Values estimated by a neural network for real and hypothetical materials (not simulated directly):

According to ML-r²SCAN+rVV10, a neutral Cd-site vacancy in ordered Mg0.75Cd0.25Se (No. 215) (Cd-rich chemical potentials) has a defect formation energy of 4.4 eV.
At the ML-r²SCAN level, a neutral N-site vacancy in MgGa2GeN4 (No. 31) (N-rich chemical potentials) shows a defect formation energy of 3.8 eV.
According to ML-r²SCAN, a neutral N vacancy in NaBaAlB26C6N20 (P312) (N-rich) has a defect formation energy of 7.5 eV.
At the ML-r²SCAN level, a neutral Cr-site vacancy in Cr5Se6 (No. 163) (Cr-rich chemical potentials) shows a defect formation energy of 0.3 eV.
According to ML-r²SCAN, a neutral O-site vacancy in SnV11O18 (No. 1) (O-rich chemical potentials) has a defect formation energy of 4.6 eV.
At the ML-r²SCAN level, a neutral Al-site vacancy in Ta2AlIn9Co5B3 (No. 127) (Al-rich chemical potentials) shows a defect formation energy of 0.8 eV.
According to ML-r²SCAN, a neutral O-site vacancy in CaGe4O9 (No. 150) (O-rich chemical potentials) has a defect formation energy of 3.4 eV.
At the ML-r²SCAN+U level, a neutral Ba-site vacancy in Ba3ZnGeO6 (No. 167) (Ba-rich chemical potentials) shows a defect formation energy of 8.3 eV.
According to ML-r²SCAN+rVV10, a neutral Te-site vacancy in ordered Na0.4Li0.6Zr3Te6 (No. 26) (Te-rich chemical potentials) has a defect formation energy of 2.5 eV.
At the ML-r²SCAN level, a neutral Y-site vacancy in YCuO3 (No. 57) (Y-rich chemical potentials) shows a defect formation energy of 14.1 eV.
According to ML-r²SCAN, a neutral N-site vacancy in Be2GaGe2N5 (No. 4) (N-rich chemical potentials) has a defect formation energy of 3.5 eV.
At the ML-r²SCAN+rVV10 level, a neutral Se vacancy in Y5TeSe5 (C2/m) (Se-rich) shows a defect formation energy of 4.7 eV.
At the ML-r²SCAN level, a neutral Ba-site vacancy in barium metasilicate (BaSiO3) (No. 19) (Ba-rich chemical potentials) shows a defect formation energy of 11.0 eV.
According to ML-r²SCAN, a neutral S-site vacancy in Mg2Tl2Te2S3 (No. 164) (S-rich chemical potentials) has a defect formation energy of 1.4 eV.
According to ML-r²SCAN, a neutral Fe-site vacancy in Fe2AlSi (No. 225) (Fe-rich chemical potentials) has a defect formation energy of 0.6 eV.
According to ML-r²SCAN, a neutral Ta-site vacancy in Ta3Ga2N (No. 213) (Ta-rich chemical potentials) has a defect formation energy of 1.6 eV.
At the ML-r²SCAN+U level, a neutral O-site vacancy in bixbyite-type praseodymium sesquioxide (O-rich chemical potentials) shows a defect formation energy of 6.7 eV.
According to ML-r²SCAN, a neutral Sr-site vacancy in Sr2FeCrAsO3 (No. 129) (Sr-rich chemical potentials) has a defect formation energy of 4.7 eV.
At the ML-r²SCAN level, a neutral Hf-site vacancy in Hf3ThO8 (No. 2) (Hf-rich chemical potentials) shows a defect formation energy of 15.6 eV.
According to ML-r²SCAN, a neutral Mo-site vacancy in Mo2Pd3Al (No. 65) (Mo-rich chemical potentials) has a defect formation energy of 1.6 eV.
According to ML-r²SCAN+rVV10, a neutral Pb-site vacancy in LaPbTeS (No. 14) (Pb-rich chemical potentials) has a defect formation energy of 0.7 eV.
At the ML-HSE06+D3 level, a neutral O-site vacancy in ScInO3 (No. 36) (O-rich chemical potentials) shows a defect formation energy of 4.1 eV.
At the ML-r²SCAN+rVV10 level, a neutral S-site vacancy in KSbS2 (No. 13) (S-rich chemical potentials) shows a defect formation energy of 1.6 eV.
According to ML-r²SCAN, a neutral V vacancy in HfVIr (Cmcm) (V-rich) has a defect formation energy of 2.4 eV.
According to ML-r²SCAN, a neutral Pa-site vacancy in Gd3LuPa4O16 (No. 115) (Pa-rich chemical potentials) has a defect formation energy of 15.9 eV.
At the ML-r²SCAN+rVV10 level, a neutral Te-site vacancy in HgCd2BeTe4 (No. 115) (Te-rich chemical potentials) shows a defect formation energy of 1.7 eV.
At the ML-r²SCAN+rVV10 level, a neutral Ba-site vacancy in BaMg2P2 (No. 70) (Ba-rich chemical potentials) shows a defect formation energy of 5.4 eV.
At the ML-r²SCAN level, a neutral Hg-site vacancy in ordered Zn0.75Hg0.25Te (No. 121) (Hg-rich chemical potentials) shows a defect formation energy of 1.7 eV.
According to ML-HSE06+D3, a neutral S-site vacancy in Ba2SnS3 (No. 164) (S-rich chemical potentials) has a defect formation energy of 3.5 eV.
At the ML-r²SCAN level, a neutral Zn vacancy in Zn2Rh5GaB2 (P4/mbm) (Zn-rich) shows a defect formation energy of 2.0 eV.
According to ML-r²SCAN, a neutral N-site vacancy in Dy2NH2 (No. 164) (N-rich chemical potentials) has a defect formation energy of 4.2 eV.
According to ML-r²SCAN, a neutral Pt-site vacancy in Pt2GaSi (No. 31) (Pt-rich chemical potentials) has a defect formation energy of 2.0 eV.